{"compound": "orthorhombic ScAlO3 (001)/cubic Si (111) interface, fit 2", "method": "ML-r2SCAN+rVV10", "interfacial dipole energy [eV]": -1.68}
{"compound": "CInY2", "space_group": "R-3m", "method": "ML-r²SCAN", "imaginary part of the dielectric constant due to interband transitions at 0.5 eV": 24.3}
{"compound": "RbTbO2", "space_group": "R-3m", "method": "ML-r2SCAN+rVV10", "v_m [km s⁻¹]": 3.08}
{"compound": "C16H22N2O5", "space_group": "P1", "method": "ML-r2SCAN+rVV10 shifted to the HSE06 gap", "limiting efficiency of a 0.5-micrometre-thick solar cell based on the direct absorption spectrum [%]": 0.1}